Formula; Space group; Case; Theory; Remark; Result
SrCoF5; C2/c, no. 15; -; ML-r2SCAN+U; -; mean-field critical temperature 149 K
Cu2GaAlTe4; I-4, no. 82; hydrogen at an interstitial site, in the growth environment that most promotes this defect; ML-r2SCAN+rVV10 with HSE06 band edges; further charges may be stable; ΔE_f(q = -1) with the Fermi energy at the VBM 2.51 eV
Li7MgSc3O3; I4/mcm, no. 140; -; ML-r2SCAN meta-GGA; -; lowest plasma frequency ω_p 1.38 eV
platinum tetrafluoride (PtF4); Cmce, no. 64; -; ML-r2SCAN+rVV10 shifted to the HSE06 gap; -; ideal solar cell efficiency for a 0.5 μm thick absorber with direct absorption only 4.1 %
TiTa2O7; P21/c, no. 14; -; ML-r2SCAN shifted to the HSE06 gap with spin–orbit coupling; -; RI at 589 nm (along c) 2.35
Zn12CuNi2Rh; P63/mmc, no. 194; -; ML-r2SCAN meta-GGA; -; lowest plasma frequency ω_p 5.44 eV
Rh2PdGa3; P4/mmm, no. 123; -; ML-r2SCAN meta-GGA; -; elastic modulus 145 GPa
cubic C (110) on PbSe (110); -; -; ML-r2SCAN+rVV10; -; interface dipole potential 1.19 eV
Ca6RhAu5; P-62m, no. 189; -; ML-r2SCAN meta-GGA; -; wavelength of the reflectance dip 533 nm
Si0.64Mg0.24Y0.12O0.87N0.55 glass; -; -; ML-r2SCAN with HSE06's shift; "a learned potential made the glass; this method failed a lab check"; real part of the refractive index at 633 nm 1.809
K2SrCd2O4; C2/m, no. 12; neutral potassium vacancy defect, potassium-rich environment; ML-r2SCAN meta-GGA; -; formation energy without structural relaxation 4.21 eV
CaTa3Mo3N8; P-42m, no. 111; -; ML-r2SCAN meta-GGA; -; cohesive energy 6.38 eV atom⁻¹